Values estimated by a neural network for possibly hypothetical materials (not simulated directly).

1. CaAl2O4 (P21/c), P on O's site: ML-HSE06 (remark: further charges may be stable) acceptor ionization energy (0/−1) 3.82 eV
2. cubic YNiBi (110)/fcc copper (100) stack: ML-r2SCAN+rVV10 (remark: this method failed a lab check) work of separation 2.41 J m⁻²
3. ScAlSe3 (I213): ML-r²SCAN shear modulus 20.2 GPa
4. CsUOSe2 (P21/m): ML-r²SCAN static k value 10.7
5. KNaSe2 (P-421m): ML-HSE06 high-frequency dielectric constant 4.20
6. Ca2Sn2As3P (C2): ML-r2SCANh high-frequency dielectric constant 8.7
7. Li3Sm3GaSb3Se6O6 (I-4m2): ML-r²SCAN mean κ_lat at 300 K with no phonon–isotope scattering (r2SCAN phonon BTE) 2.12 W m-1 K-1
8. ordered Ga0.5Al0.5Au3 (I-43m): ML-r²SCAN Drude plasma energy ħΩ_p 5.68 eV